{"compound": "BGe2H3Mg2O9", "space_group": "P-1", "method": "ML-r2SCAN", "orientation-averaged linear expansion coefficient α(300 K) [ppm/°C]": 7}
{"compound": "ordered SnSe0.75S0.25", "space_group": "P-43m", "method": "ML-r2SCAN", "orientation-averaged linear expansion coefficient α(300 K) [ppm/°C]": 13}